Machine-learning estimates, not calculations

We ran ML-estimated DFT (r2SCAN) on C diffusing interstitially in tetragonal zirconia (-2 charge state) and found that its migration barrier is 1.52 eV. We ran ML-estimated DFT (r2SCAN) on Pt migration by the interstitial mechanism in MgO (space group Fm-3m) (rock-salt, charge +1) and found that its migration barrier is 0.77 eV. When diffusion of the Ca<sub>C</sub>-v<sub>C</sub> complex in 3C-silicon carbide (-4 charge state) is calculated with estimated DFT (r2SCAN), the migration barrier is 4.62 eV.